Properties predicted by machine learning for possibly hypothetical materials (not simulated directly):

Task: estimate the ML-r2SCAN+U result for monoclinic W3Si2O13 [P21/m].
Answer: mean electron effective mass 0.99 m_e

Task: estimate the ML-r²SCAN result for orthorhombic V2AgO6 [Imma].
Answer: estimated band gap 0.25 eV

Task: estimate the ML-r2SCANh result for KTl3Cu4O4 [Cm].
Answer: static dielectric constant 13.7

Task: estimate the ML-r2SCAN+rVV10 result for a face-centered cubic Ag(110)/tetragonal NbP(001) stack (remark: this method failed a lab check).
Answer: work of separation 2.91 J/m²

Task: estimate the ML-r²SCAN result for cubic Sn3Ni6In5Sc12 [Im-3].
Answer: estimated band gap 0.00 eV

Q: What does ML-r²SCAN give for the (010) surface of ZnScPS [Pmn21]?
A: The ionization energy is 5.37 eV.

Task: estimate the ML-r2SCAN+U result for ZnCr3O(PO4)3 [P21/m].
Answer: shear modulus 66 GPa

Q: What does ML-r2SCAN+rVV10 give for the (10-11) surface plane of trigonal Cd2BaAs2 [P-3m1] (from the bulk band edges)?
A: The ionization energy is 3.77 eV.

Task: estimate the ML-r2SCAN with HSE06 band edges result for YPd3 on Si(110) (remark: this method failed a lab check).
Answer: electron barrier 0.58 eV

Task: estimate the ML-r2SCAN+rVV10 result for the (1-10) surface of C16H20O2 [P-1].
Answer: ionization energy 5.19 eV

Q: What does an ML model of the study of adsorption in HSE06 (starting from r2SCAN's structures) give for the (110) surface plane of tetragonal CoAcSi3 [I4mm]?
A: The adsorption energy of CO by HSE06 is -2.11 eV.

Q: What does ML-r²SCAN give for Hf2TiC2 [R-3m]?
A: The shear modulus is 78 GPa.